These calculated values have been blurred a little, so none is exact

Compound & Case & Method & Result \\
\hline
SiO2 & Cr interstitial in charge state +2, α-quartz, unpaired electrons: 4 & approximate r2SCAN & migration barrier (along [0 0 1]) 0.4 eV \\
α-Al2O3 & complex of a Hf atom occupying an Al site and a Si_Al substitution & approximate HSE06 & transition level above valence band (+2/0) 5.18 eV \\
monoclinic ZrO2 & Ta on the Zr sublattice paired with Sc occupying one Zr site at nearest-neighbour distance & approximate HSE06 & binding energy of the pair in charge state -1 0.01 eV \\
wurtzite GaN & Zn on Ga's site next to interstitial Be & approximate HSE06 & binding energy in the neutral charge state 4.07 eV \\
monoclinic HfO2 & Nb_Hf substitutional defect and Sn substituting for Hf side by side & approximate HSE06 & binding energy (positive if they attract) (Fermi level at mid-gap) 0.25 eV \\